Estimates for ideal, clean interfaces

[estimated r²SCAN+rVV10] LaSb (100) [Fm-3m]/BAs (110) [F-43m] interface (remark: this method failed a lab check: work of separation): work of separation = 0.87 J/m²
[estimated r²SCAN+rVV10] Mo3Si (110) [Pm-3n]/Cu15Si4 (110) [I-43d] interface: work of separation = 4.37 J/m²
[estimated r²SCAN+rVV10] W2B (101) [I4/mcm]/Pd (111) [Fm-3m] interface: work of separation = 4.89 J/m²
[estimated r²SCAN+rVV10] YPtSb (100) [F-43m]/AgLaOS (001) [P4/nmm] interface: work of separation = 1.74 J/m²
[estimated r²SCAN+rVV10] Th (111) [Fm-3m]/ErAs (100) [Fm-3m] interface: work of separation = 1.82 J/m²
[estimated r²SCAN+rVV10] VIr3 (100) [Pm-3m]/LaZn (111) [Pm-3m] interface: work of separation = 3.9 J/m²
[estimated r²SCAN+rVV10] CuAu(101) on TiSi(110) (FeB structure) (remark: this method has passed no lab check, and failed one on pairs that react): work of separation = 2.38 J/m²
[estimated r²SCAN+rVV10] Zr (0001)–SnO2-terminated BaSnO3 (001) (cubic perovskite structure) interface (remark: this method failed a lab check: a work of adhesion's change between two substrates): work of separation = 3.78 J/m²
[estimated r²SCAN+rVV10] V3B4 (112) [Immm]/Al (110) [Fm-3m] interface: work of separation = 2.55 J/m²
[estimated r²SCAN+rVV10] Fm-3m Li2Se(111) on P63mc ZnS(10-10): work of separation = 0.45 J/m²
[estimated r²SCAN+rVV10] TaC (100) [Fm-3m]/HoTl (110) [Pm-3m] interface: work of separation = 2.12 J/m²
[estimated r²SCAN+rVV10] LaSe (100) [Fm-3m]/V3S (110) [I-42m] interface: work of separation = 1.74 J/m²
[estimated r²SCAN+rVV10] SiS2 (010) [Ibam]/Na2O (110) [Fm-3m] interface: work of separation = 0.28 J/m²
[estimated r²SCAN+rVV10] P4/mcc NbTe4(110) on Pm-3m ScPd3(110): work of separation = 2.1 J/m²
[estimated r²SCAN+rVV10] P63/mmc Ru(10-10) on P6/mmm MgB2(10-11): work of separation = 4.12 J/m²
[estimated r²SCAN+rVV10] FePt (001) [P4/mmm]/Os (0001) [P6_3/mmc] interface: work of separation = 5.48 J/m²
[estimated r²SCAN+rVV10] Fm-3m Pt(111) on I41/amd YSi2(101): work of separation = 4.22 J/m²
[estimated r²SCAN+rVV10] NbN (10-10) [P-6m2]/Nb3Te (100) [Pm-3n] interface: work of separation = 2.95 J/m²
[estimated r²SCAN+rVV10] CuGaSe2 (110) [I-42d]/BaSiN2 (010) [Cmce] interface: work of separation = 0.46 J/m²
[estimated r²SCAN+rVV10] YPt3 (100) [Pm-3m]/ZrOS (100) [P2_13] interface (remark: this method failed a lab check: work of separation): work of separation = 2.54 J/m²
[estimated r²SCAN+rVV10] I4/mcm Co2B(101) on I-42d CuInS2(101) (remark: this method failed a lab check: work of separation): work of separation = 1.73 J/m²
[estimated r²SCAN+rVV10] P63/mmc Pt2B(0001) on Pnma GdAlO3(100) (remark: this method failed a lab check: work of separation): work of separation = 1.89 J/m²
[estimated r²SCAN+rVV10] Sr3BiN (110) [Pm-3m]/LiO (11-20) [P6_3/mmc] interface: work of separation = 1.56 J/m²
[estimated r²SCAN+rVV10] SrMg (110) [Pm-3m]/TiO2 (110) [P4_2/mnm] interface (remark: this method failed a lab check: work of separation): work of separation = 1.97 J/m²
[estimated r²SCAN+rVV10] Fm-3m PbSe(111) on Cmc21 Ag5SbS4(110): work of separation = 0.64 J/m²
[estimated r²SCAN+rVV10] LiPb (10-11) [R-3m]/Sc2O2S (0001) [P6_3/mmc] interface (remark: this method failed a lab check: work of separation): work of separation = 0.84 J/m²
[estimated r²SCAN+rVV10] PtIn2 (110) [Fm-3m]/Hf3AlN (010) [Cmcm] interface: work of separation = 3.36 J/m²
[estimated r²SCAN+rVV10] LaTe (100) [Fm-3m]/Ag2SiS3 (001) [P2_1/c] interface (remark: this method failed a lab check: work of separation): work of separation = 0.96 J/m²
[estimated r²SCAN+rVV10] TiRu (110) [Pm-3m]/ZrSi (111) [Cmcm] interface: work of separation = 3.7 J/m²
[estimated r²SCAN+rVV10] P4/mmm CuAu(001) on Pnma TiSi(110): work of separation = 3.45 J/m²
[estimated r²SCAN+rVV10] MoO2 (10-1) [P2_1/c]/Pd (110) [Fm-3m] interface: work of separation = 1.76 J/m²
[estimated r²SCAN+rVV10] BaPd (010) [Cmcm]/YP (100) [Fm-3m] interface: work of separation = 0.75 J/m²